formula & space group & functional & rigidity modulus [GPa] \\
\hline
orthorhombic La2 N3 Ti1 & Immm, No. 71 & ML-r²SCAN & 77 \\
triclinic C1 Mg8 Sb15 Sn7 Te1 & P1, No. 1 & ML-r²SCAN+rVV10 & 14.1 \\
orthorhombic Mo1 O36 W11 & Pmmm, No. 47 & ML-r²SCAN & 92 \\
monoclinic Cl3 Cs1 & C2/c, No. 15 & ML-r²SCAN & 4.51 \\
rhombohedral Mg3 N2 & R$\bar{3}$, No. 148 & ML-r²SCAN & 71 \\
tetragonal Cu8 Ga14 Nb2 Sn1 Ti21 & P$\bar{4}$m2, No. 115 & ML-r²SCAN & 68 \\
Ta5Y11 & Pm-3m & ML-r²SCAN & 29.7 \\
tetragonal Co2 P2 Sc1 & I4/mmm, No. 139 & ML-r²SCAN & 116 \\
hexagonal Cu1 Sb2 Sc6 & P$\bar{6}$2m, No. 189 & ML-r²SCAN & 44.8 \\
tetragonal In6 Ir4 Sr1 & I$\bar{4}$2m, No. 121 & ML-r²SCAN & 37.1 \\
trigonal Br12 K2 La1 Pb2 Sc1 & P$\bar{3}$1c, No. 163 & ML-r²SCAN+rVV10 & 6.0 \\
Tl2MoSe4 & P31m & ML-r²SCAN & 6.9 \\